Surrogate-model predictions

With ML-estimated HSE06, we obtain for the vacancy-lithium pair (V_La–Li_Al) in rhombohedral perovskite lanthanum aluminate a pair binding energy (energy released on pairing) for Fermi energy at the conduction band edge of -1 eV.

With ML-predicted HSE06, we obtain for the beryllium-sulfur pair (Be_i–S_O) in HZO (Pc, monoclinic) (an ordered alloy) a pair binding energy (energy released on pairing) for (S_O-Be_i)^{+4} formed from S_O^{+2} + Be_i^{+2} of -0.34 eV.